Ca0.5Pb0.5SnO3/Sr0.5Pb0.5TiO3 on KNb0.25Sb0.75O3(001) by an ML model of a dielectric-dependent hybrid + SOC (remark: this method failed a lab check) => electron barrier from the first layer into the second -0.57 eV